Properties predicted by machine learning for possibly hypothetical materials

Compound  Functional  Shortest distance across [Å]
tetragonal Sn(110) on top of L10 MnPt(110), fit 3  ML-r2SCAN+rVV10  2.69
orthorhombic Sr3P4(110) on top of rhombohedral MoS2(0001)  ML-r2SCAN+rVV10  2.88
cubic CsF(100) on top of cubic MgSe(100)  ML-r2SCAN+rVV10  2.01
tetragonal Ta2B(001) on top of SnSe(100) [Pnma]  ML-r2SCAN+rVV10  2.64
cubic NaCl(110) on top of rock-salt HoN(100)  ML-r2SCAN+rVV10  2.65
cubic RbH(110) on top of rhombohedral GeTe(11-20)  ML-r2SCAN+rVV10  1.63
tetragonal Ga2AsP(100) [zincblende (110)] on top of cubic CsPbF3(110)  ML-r2SCAN+rVV10  1.89
hexagonal CuScO2(11-20) on top of cubic ScAl3(110)  ML-r2SCAN+rVV10  1.89
I4/mmm MoSi2(110) on P-3m1 La2O3(0001)  ML-r2SCAN+rVV10  1.82
cubic LaMg(100) on top of cubic ZnS(110)  ML-r2SCAN+rVV10  2.70
I41/amd CaCrO4(101) on C2/c PrNbO4(22-1)  ML-r2SCAN+rVV10  2.25
Pnma NiSi(011) on P42/mnm MgSb2O6(001)  ML-r2SCAN+rVV10  1.61
monoclinic MgV2O6(001) on top of half-Heusler LiAlSi(110)  ML-r2SCAN+rVV10  1.81
cubic LaSb(100) on top of cubic PdCu3(100)  ML-r2SCAN+rVV10  2.59
orthorhombic PdSi(011) on top of tetragonal TiAl(101)  ML-r2SCAN+rVV10  2.43
CsCl-type TmTl(100) on top of tetragonal SrS2(001)  ML-r2SCAN+rVV10  2.56